Approximate values from a learned model for known or invented materials (not calculations):

ML-r2SCAN predicts that Ca2PtGe3 (Fmmm) has a plasma frequency of 3.30 eV.

ML-r2SCAN predicts that WTc3 (P42/mmc) has a plasma frequency of 5.72 eV.